compound & symmetry & case & functional & remark & result \\
\hline
trigonal InSb3O9 & #143 & - & ML-HSE06 & - & optical permittivity ε_opt 3.86 \\
(01-18) rhombohedral AuCu5 surface & #146 & - & ML-BEEF-vdW, on RPBE's structures & - & BEEF-vdW sulfur adsorption energy E_ads -1.40 eV \\
Sr3BiSbTe3 & P-3m1 & - & ML-r²SCAN+rVV10 & - & predicted band gap 0.53 eV \\
NaPd5Si2 & I4/mmm & - & ML-r2SCAN & - & predicted band gap 0.00 eV \\
(11-20) rhombohedral Ti8O3N9 surface & #148 & - & ML-r2SCAN & - & surface energy per unit area 1.15 J/m^2 \\
trigonal MgY2O4 & #164 & - & ML-HSE06 & - & predicted band gap 5.36 eV \\
(10-1) monoclinic AlScGd2S6 surface & #14 & from the bulk band edges & ML-HSE06 & - & ionization energy 6.56 eV \\
tetragonal SnPd5P & #123 & - & ML-r2SCAN & - & electrical resistivity at 300 K 20.4 μΩ-cm \\
monoclinic Cd4Mg3S7 & #13 & - & ML-r²SCAN+rVV10 & - & bulk modulus B 75 GPa \\
ZrMoGa3 & P63/mmc & - & ML-r2SCAN & - & predicted band gap 0.00 eV \\
Nd2ScGa2 & Ima2 & (100) surface & ML-r2SCAN & - & work function 3.23 eV \\
Ti5Te4 on In2AsP(001) & - & - & ML-r2SCAN & - & interfacial energy σ 0.11 J/m^2 \\
Ti6Bi7O21 & R-3 & - & ML-r2SCAN & - & bulk modulus B 100 GPa \\
rhombohedral ScCl3 (scandium(III) chloride) & #148 & - & ML-HSE06 & - & optical permittivity ε_opt 3.14 \\
CoSi deposited on AlGaN2(10-10) & - & - & ML-r2SCAN & - & interfacial energy σ 2.24 J/m^2 \\
Pm-3m RuAl(100) on C2/c Ta2O5(100) & - & - & ML-r²SCAN+rVV10 & this method failed a lab check & work of separation 2.39 J/m^2 \\
orthorhombic MoO3(100)/cuprite Cu2O(110) heterointerface & - & - & ML-r²SCAN+rVV10 with HSE06 band edges & - & valence band offset (MoO3 relative to Cu2O) -2.09 eV \\
(211) orthorhombic SnPbCa2S6 surface & #46 & - & ML-r2SCAN & - & ionization energy 5.70 eV \\
monoclinic NpCsOS2 & #11 & - & ML-HSE06 & - & predicted band gap 2.10 eV \\
tetragonal SnZnLi2S4 & #113 & - & ML-DD-r²SCANH with spin-orbit coupling & - & predicted band gap 3.73 eV \\
triclinic AgAs4ReO10 & #2 & - & ML-HSE06 & - & ΔE_f -1.16 eV atom⁻¹ \\
(102) monoclinic V3BiBa2O11 surface & #14 & - & ML-r2SCAN & - & ionization energy 6.45 eV \\
(100) monoclinic C6H11BrO2 surface & #14 & - & ML-RPBE & - & RPBE ΔE_ads(*N) 2.39 eV \\
hexagonal BN(0001) on a delafossite PtCoO2(0001) substrate & - & - & ML-r²SCAN+rVV10 & this method failed a lab check & work of separation 1.46 J/m^2 \\